- strontium zirconate in P4mm, (001) surface plane, from the bulk band edges: ML-r2SCAN valence band maximum below the vacuum level 4.80 eV
- Y12Nb6P3Se6S11 in P3m1: ML-optB86b-vdW estimated energy gap 0.00 eV
- interface of In0.4375Ga0.5625As0.9375Sb0.0625 with AlP0.1875As0.8125 on a (001) GaSb substrate: ML-HSE06 with spin–orbit coupling (remark: this method failed a lab check) conduction band discontinuity ΔEc (positive if higher in AlAs0.8125P0.1875) 0.63 eV
- a-HfSiO4 with a largely disordered Zr metal gate: ML-r2SCAN (remark: a learned potential made the glass) W_sep (unrelaxed) 3.18 J/m²
- Bi14O16(SeO4)5 in C2, C on O's site: ML-r²SCAN with HSE06 band edges (remark: further charges may be stable) acceptor ionization energy (0/-1) 2.37 eV
- La2Pd17 in R-3m: ML-r2SCAN shear elastic modulus 40.9 GPa
- amorphous Ge-Te (48 at.% Te, balance Ge): ML-r²SCAN+rVV10 (remark: a learned potential made the glass) Young's modulus E 31.3 GPa
- amorphous Se-Sn-Ge (24 at.% Sn and 7 at.% Ge, balance Se): ML-r²SCAN+rVV10 (remark: a learned potential made the glass) mass density ρm 4.79 g/cm3
- Sr3Mg3IBrN2 in P-3m1: ML-PBEsol room-temperature resistivity 29.1 μΩ-cm
- a-Al2O3 with a crystalline Ti3NbC4 metal gate: ML-r2SCAN (remark: a learned potential made the glass; this method failed a lab check) gate electrode EWF 4.31 eV
- SmZn2VO6 in P-1, neutral missing oxygen atom (Va_O), oxygen-rich environment: ML-r2SCAN defect formation energy 4.40 eV
- β-Al0.25Ga1.75O3/β-Al0.75In0.5Ga0.75O3 on β-Al0.5Ga1.5O3(001): an ML model of a dielectric-dependent hybrid with spin–orbit coupling (remark: this method failed a lab check) conduction band discontinuity ΔEc (positive if higher in β-Al0.75In0.5Ga0.75O3) -0.20 eV